Surrogate-model predictions

As hopping via vacancies in SiC in F-43m (3C, on C's site, paired with a vacancy of C, charge +1) was studied in estimated r2SCAN, where its long-range migration barrier equals 5.39 eV.